A fitted model's guesses

Calculations on C13H5F5O2 (P21) with ML-r²SCAN+rVV10 yield a bulk modulus K of 13 GPa.